Calculated results with some random noise added

crystal	space group	system	method	remark	+3/+2 thermodynamic level (from VBM) [eV]
monoclinic HfO2	P21/c	nearest-neighbor pair of a tungsten atom occupying a hafnium site and barium at a hafnium site	approximate HSE06	the host may rearrange around Ba_Hf–W_Hf(+2); the host may rearrange around Ba_Hf–W_Hf(+3)	0.26